Estimates for ideal, clean interfaces

Formula; Functional; Work of separation [J/m²]
Nb₃Sn(100)/HgIn(011̄2) junction; surrogate r²SCAN+rVV10; 2.3